Estimates, from a fitted model

# ML-estimated Poisson's ratio; ML-estimated Young's modulus [gigapascals]
Fe2N4PbS4, 0.28, 46.7
CHf4N4Ta, 0.25, 418
I5KOs, 0.30, 12.8
Si0.06Ge0.94, 0.22, 118
Ag3BiSe4, 0.38, 34.8
NiSi3Zr3, 0.23, 249
O4Pd3, 0.37, 121
sodium digermanate (Ccc2), 0.27, 77
Y3FeAu9, 0.35, 103
Br7RbSc2, 0.28, 20.1
InCr(SrO3)2, 0.32, 153
Gd0.8Ho0.2N, 0.22, 254
TaTiHf4N4, 0.25, 358
CCeNZr, 0.25, 223
FeY, 0.29, 86
BCZr3 (Pm-3m), 0.24, 246
Ca0.92Eu0.08, 0.29, 19.6
Mn3.04Pb0.88Ta0.064S0.016, 0.27, 106
B2GdNi7Ta3, 0.28, 252
N10Na3, 0.30, 28.5
V0.94Cu0.06 (P6_3/mmc), 0.38, 120
I4Os (Cmmm), 0.27, 21.7
Na0.96In1.33Sn0.67O4, 0.29, 147
CCeMnO, 0.29, 148